Rough figures, taken from calculations and perturbed at random

approximate HSE06 hybrid DFT predicts that the N_i-Sn_Ga complex in GaN has an E_b (positive means attraction) for Fermi level in the middle of the gap of -0.54 eV.